Neural-network predictions for materials that may not exist (not calculations).

With ML-r2SCAN with hybrid band edges, we obtain for amorphous Ba0.1Mg0.9O on top of Si (remark: a learned potential made the glass; this method failed a lab check) an electron barrier of 1.41 eV.